Machine-learning estimates, not calculations

We ran ML-predicted r2SCAN+rVV10 on the CoAl(110) [Pm-3m]/YCuS<sub>2</sub>(001) [Pnma] interface (remark: this method failed a lab check: work of separation) and found that its work of separation is 0.88 J m⁻².

We ran ML-predicted r2SCAN+rVV10 on Im-3m Na(110) on Fm-3m TaN(100) and found that its work of separation is 0.67 J m⁻².

When Pnma Co2Si(101) on I4/mcm KN3(112) is calculated with ML-predicted r2SCAN+rVV10 (remark: this method failed a lab check: work of separation), the work of separation is 0.83 J m⁻².

We ran ML-predicted r2SCAN+rVV10 on the SrHfO<sub>3</sub>(010) [Pnma]/PbS(100) [Fm-3m] interface and found that its work of separation is 1.36 J m⁻².

When the RuSb<sub>2</sub>(110) [Pnnm]/BaCl<sub>2</sub>(001) [Pnma] interface is calculated with ML-predicted r2SCAN+rVV10, the work of separation is 0.33 J m⁻².

We ran ML-predicted r2SCAN+rVV10 on the Co<sub>2</sub>FeAl(110) [Fm-3m]/FeNi<sub>3</sub>(110) [Pm-3m] interface and found that its work of separation is 4.2 J m⁻².

We ran ML-predicted r2SCAN+rVV10 on P-3m1 La2O3(0001) on Pmn21 Cu2CdSiSe4(010) and found that its work of separation is 0.67 J m⁻².

When the TbMg(100) [Pm-3m]/SrTl(110) [Pm-3m] interface is calculated with ML-predicted r2SCAN+rVV10, the work of separation is 1.64 J m⁻².

We ran ML-predicted r2SCAN+rVV10 on the HfW<sub>2</sub>(110) [Fd-3m]/Cu<sub>2</sub>GeS<sub>3</sub>(010) [Cc] interface (remark: this method failed a lab check: work of separation) and found that its work of separation is 3.75 J m⁻².

We ran ML-predicted r2SCAN+rVV10 on the Pd<sub>3</sub>Sn(100) [Pm-3m]/ZrMo<sub>2</sub>O<sub>8</sub>(001) [C2/c] interface (remark: this method failed a lab check: work of separation) and found that its work of separation is 0.95 J m⁻².

We ran ML-predicted r2SCAN+rVV10 on the MnTe(10-10) [P6<sub>3</sub>/mmc]/SrH<sub>2</sub>(011) [Pnma] interface and found that its work of separation is 1.05 J m⁻².

We ran ML-predicted r2SCAN+rVV10 on the YIr<sub>2</sub>(110) [Fd-3m]/Nb<sub>3</sub>Pt(110) [Pm-3n] interface and found that its work of separation is 5.77 J m⁻².

When Tl(0001) in contact with Li<sub>2</sub>CO<sub>3</sub>(001) is calculated with ML-predicted r2SCAN+rVV10 (remark: this method failed a lab check: a work of adhesion's change between two substrates), the work of separation is 0.36 J m⁻².

We ran ML-predicted r2SCAN+rVV10 on the Ca<sub>3</sub>BiN(110) [Pm-3m]/ZnP<sub>2</sub>(001) [P4<sub>3</sub>2<sub>1</sub>2] interface and found that its work of separation is 1.11 J m⁻².

We ran ML-predicted r2SCAN+rVV10 on the NdPdBi(110) [F-43m]/KErTe<sub>2</sub>(10-14) [R-3m] interface and found that its work of separation is 0.83 J m⁻².

When Fm-3m TiN(100) on P63/mmc Mg(10-10) is calculated with ML-predicted r2SCAN+rVV10, the work of separation is 1.12 J m⁻².